Values estimated by a neural network:

| Formula | Space group | System | Functional | Swap energy ΔE$_{swap}$ for two nearby atoms [eV] |
|---|---|---|---|---|
| Cu$_{2}$YGe$_{2}$ | I4/mmm, No. 139 | germanium–copper anti-site defect pair, charge: 0 | ML-r²SCAN | 1.55 |